compound, functional, remark, n-type Schottky barrier [eV]
ZrSe2(0001) (P-3m1) with an Au(111) (Fm-3m) overlayer, ML-r2SCAN+rVV10 with HSE06 band edges, this method failed a lab check, 0.2
AlInN2(010) (Pmc2_1) [wurtzite (10-10)] with an Ag3Sn(100) (Pmmn) overlayer, ML-r2SCAN+rVV10 with HSE06 band edges, this method failed a lab check, 0.8
InI(010) (Cmcm) with a W(110) (Im-3m) overlayer, ML-r2SCAN+rVV10 with HSE06 band edges, this method failed a lab check, 0.5
GeSe(100) (Pnma) with a NbIr(110) (P4/mmm) overlayer, ML-r2SCAN+rVV10 with HSE06 band edges, this method failed a lab check, 0.4
"SnO2(100) (P4_2/mnm) with a Pt(111) (Fm-3m) overlayer, lattice match 3", ML-r2SCAN+rVV10 with HSE06 band edges, this method failed a lab check, 0.3
Pnma NiGe(101) on F-43m SiSn(110), ML-r2SCAN+rVV10 with HSE06 band edges, this method failed a lab check, 0.6
RuIn3(101) (P4_2/mnm) with a NiAl(110) (Pm-3m) overlayer, ML-r2SCAN+rVV10 with HSE06 band edges, this method failed a lab check, 0.2
Ca3Ti2O7(100) (Cmc2_1) with a W(110) (Im-3m) overlayer, ML-r2SCAN+rVV10 with HSE06 band edges, this method failed a lab check, 0.2
Fm-3m LaSe(100) on Fm-3m BaO(100), ML-r2SCAN+rVV10 with HSE06 band edges, this method failed a lab check, -0.2
LaSeF(10-12) (P6_3/mmc) with a Cu(110) (Fm-3m) overlayer, ML-r2SCAN+rVV10 with HSE06 band edges, this method failed a lab check, 0.3
Y6WO12(10-11) (R-3) with a W(110) (Pm-3n) overlayer, ML-r2SCAN+rVV10 with HSE06 band edges, this method failed a lab check, 0.5
BaTe(100) (Fm-3m) with a Mo(110) (Im-3m) overlayer, ML-r2SCAN+rVV10 with HSE06 band edges, this method failed a lab check, 0.1